Estimates for ideal, clean interfaces

estimated r²SCAN+rVV10 run on Cmcm VB(010)/P-3m1 CaMg2As2(10-11) (remark: this method failed a lab check: work of separation) finished: work of separation = 1.76 J/m²
estimated r²SCAN+rVV10 run on Rh(111)/NbN(001) interface (remark: this method has passed no lab check, and failed one on pairs that react) finished: work of separation = 3.73 J/m²
estimated r²SCAN+rVV10 run on Fm-3m Au(100) on Fm-3m Pd(110) finished: work of separation = 2.99 J/m²
estimated r²SCAN+rVV10 run on P6_3/mmc BN(0001)/R-3c AlF3(0001) finished: work of separation = 0.22 J/m²
estimated r²SCAN+rVV10 run on Fddd TiSi2(001)/P3_121 AlPO4(0001) (remark: this method failed a lab check: work of separation) finished: work of separation = 1.83 J/m²
estimated r²SCAN+rVV10 run on P-6m2 TaN(10-10)/F-43m CdSe(100) (remark: this method failed a lab check: work of separation) finished: work of separation = 0.44 J/m²
estimated r²SCAN+rVV10 run on P-6m2 WC(10-10)/I-42d AgAlS2(101) (remark: this method failed a lab check: work of separation) finished: work of separation = 1.52 J/m²
estimated r²SCAN+rVV10 run on Cr(110)/Ta-terminated Ta2B(001) interface (remark: this method has passed no lab check, and failed one on pairs that react) finished: work of separation = 4.62 J/m²
estimated r²SCAN+rVV10 run on Immm CsS(101) on P4/nmm LaOF(101) finished: work of separation = 0.28 J/m²
estimated r²SCAN+rVV10 run on Pm-3m Ba3SnO(110)/F-43m GaAs(110) (remark: this method failed a lab check: work of separation) finished: work of separation = 0.96 J/m²
estimated r²SCAN+rVV10 run on I4_1/amd Sn(100)/Fm-3m YN(100) (remark: this method failed a lab check: work of separation) finished: work of separation = 0.94 J/m²
estimated r²SCAN+rVV10 run on Zn(0001)/Y2Si2O7(110) interface (remark: this method failed a lab check: a work of adhesion's change between two substrates) finished: work of separation = 0.67 J/m²
estimated r²SCAN+rVV10 run on P6_3/mmc Er(0001)/Fm-3m Rb2S(111) (remark: this method failed a lab check: work of separation) finished: work of separation = 0.45 J/m²
estimated r²SCAN+rVV10 run on I4/mcm W5Si3(110)/I4/mcm CuAl2(110) finished: work of separation = 3.45 J/m²
estimated r²SCAN+rVV10 run on Y(0001)/C-terminated Ti3AlC(111) interface (remark: this method has passed no lab check, and failed one on pairs that react) finished: work of separation = 3.43 J/m²
estimated r²SCAN+rVV10 run on Os(0001)/MoSi2(001) interface (remark: this method has passed no lab check, and failed one on pairs that react) finished: work of separation = 4.74 J/m²
estimated r²SCAN+rVV10 run on I4/mcm CuAl2(211) on I-42d SiO2(100) (remark: this method failed a lab check: work of separation) finished: work of separation = 2.21 J/m²
estimated r²SCAN+rVV10 run on Pm-3m TiRu(111)/Cmcm NiB(110) finished: work of separation = 4.82 J/m²
estimated r²SCAN+rVV10 run on I4_1/amd Mo2N(100)/R-3m KYS2(10-14) (remark: this method failed a lab check: work of separation) finished: work of separation = 1 J/m²
estimated r²SCAN+rVV10 run on Fd-3m ZrMo2(100)/P-3m1 CaI2(0001) (remark: this method failed a lab check: work of separation) finished: work of separation = 0.54 J/m²
estimated r²SCAN+rVV10 run on P63/m Ti3Se4(10-10) on F-43m GaAs(110) (remark: this method failed a lab check: work of separation) finished: work of separation = 1.01 J/m²
estimated r²SCAN+rVV10 run on P6_3/m Ti3Se4(10-10)/Fm-3m VH2(110) finished: work of separation = 1.7 J/m²
estimated r²SCAN+rVV10 run on Pm-3n V3Sb(111)/Pm-3n Mo3Ge(100) finished: work of separation = 4.77 J/m²
estimated r²SCAN+rVV10 run on Pnnm PtGe2(010)/R-3m MoB2(01-12) finished: work of separation = 2.51 J/m²
estimated r²SCAN+rVV10 run on P4/mbm KAlF4(001)/I-42m Zr3GeO8(001) finished: work of separation = 0.3 J/m²
estimated r²SCAN+rVV10 run on P6/mmm TaB2(0001)/I4/mcm Cr5B3(112) finished: work of separation = 5.54 J/m²
estimated r²SCAN+rVV10 run on Pm-3m NdZn(110)/Ama2 Sr2GeSe4(100) (remark: this method failed a lab check: work of separation) finished: work of separation = 1.36 J/m²
estimated r²SCAN+rVV10 run on Fm-3m Au(111) on I-4 Ni3P(110) finished: work of separation = 2.16 J/m²
estimated r²SCAN+rVV10 run on P21/c MoO2(010) on R-3m PdCoO2(01-15) finished: work of separation = 1.58 J/m²
estimated r²SCAN+rVV10 run on Pm-3m ScRh3(100) on P6/mmm FeSn(0001) finished: work of separation = 4.37 J/m²
estimated r²SCAN+rVV10 run on I4/mmm Na2HgO2(001)/P2_1/c ZrO2(11-1) finished: work of separation = 0.7 J/m²
estimated r²SCAN+rVV10 run on Fddd TiSi2(001)/Fm-3m LaS(100) finished: work of separation = 1.88 J/m²